## tetragonal La$_2$Al$_7$Zn$_2$Si$_2$C$_2$ (P$\bar{4}$2m)
ML-DFT-r2SCAN results
interband ε2 (0.5 eV): 37.0

## hexagonal BaMg$_2$Ir$_{15}$ (P6/mmm)
ML-DFT-r2SCAN results
interband ε2 (0.5 eV): 134

## rhombohedral CaLaMg$_2$Ag$_4$ (R$\bar{3}$m)
ML-DFT-r2SCAN results
interband ε2 (0.5 eV): 88

## orthorhombic Sr$_3$GaSc$_2$ (Cmmm)
ML-DFT-r2SCAN results
interband ε2 (0.5 eV): 50

## cubic Lu$_4$GeAs$_3$ (Pm$\bar{3}$m)
ML-DFT-r2SCAN results
interband ε2 (0.5 eV): 25.1

## BaCo3Ni6As2Rh5 (P-3m1)
ML-DFT-r2SCAN results
interband ε2 (0.5 eV): 70

## rhombohedral Sc$_4$Pd$_2$CuGa (R$\bar{3}$m)
ML-DFT-r2SCAN results
interband ε2 (0.5 eV): 80

## trigonal Ba$_3$InLi$_8$ (P3m1)
ML-DFT-r2SCAN results
interband ε2 (0.5 eV): 68

## Ti5CrSi3Pd15 (P4/mbm)
ML-DFT-r2SCAN results
interband ε2 (0.5 eV): 60

## orthorhombic Y$_3$Si$_2$Se (Immm)
ML-DFT-r2SCAN results
interband ε2 (0.5 eV): 25.1

## tetragonal SrMg$_8$Ba$_4$ (I4/mmm)
ML-DFT-r2SCAN results
interband ε2 (0.5 eV): 83

## monoclinic Hf$_2$NiGe$_2$ (C2/m)
ML-DFT-r2SCAN results
interband ε2 (0.5 eV): 49